Na(110)/Ta2O5(100) was studied in ML-r2SCAN+rVV10 with HSE06 band edges, where its electron barrier height equals 0.26 eV.

MgSr3TiB3P3O18 (space group P-6c2) was studied in ML-r2SCAN, quasi-harmonic to first order, where its mean linear thermal expansion coefficient at room temperature from r2SCAN equals 4.6 ppm/K.

Within ML-r2SCAN+U+rVV10, Fr2ZnO4(001) surface (space group I4_1/amd) is found to have a valence band maximum below the vacuum level of 3.37 eV.

CaGaF6 (space group Fm-3m) was studied in ML-r2SCAN, where its shear modulus G equals 17.7 GPa.

Within ML-r2SCAN, SrBaGe (space group Pnma) (for T = 300 K) is found to have a κ_lat without phonon-isotope scattering of 1.00 W m-1 K-1.

Within ML-r2SCAN, NaGeAs (space group P6_3mc) (temperature: 300) is found to have a lattice contribution to the thermal conductivity at room temperature (directional average, single isotope per element, r2SCAN + BTE) of 4.1 W m-1 K-1.

Si15Ge7Te4As5 (space group P63mc) was studied in ML-r2SCANh, where its total (electronic + ionic) dielectric constant equals 10.6.

ZnLuGa2 (space group P21/m) was studied in ML-r2SCAN, where its plasma energy ħω_p equals 4.78 eV.

Within ML-r2SCAN, the (10-11) surface of BiSbSe2S (space group P-6m2) is found to have a valence band maximum below the vacuum level of 5.37 eV.

Ni on Ge's site in GeS (space group Pnma) (in the growth that favours it most) was studied in ML-r2SCAN+rVV10 with HSE06 band edges (remark: further charges may be stable), where its defect formation energy with EF halfway between the VBM and CBM equals 1.11 eV.

CaGa6CuO12 (space group P-1) was studied in ML-r2SCAN, where its formation energy per atom equals -1.96 eV atom⁻¹.

Rh(111)/TaB(101) was studied in ML-r2SCAN+rVV10 (remark: this method failed a lab check), where its work of separation (WoS) equals 4.99 J/m2.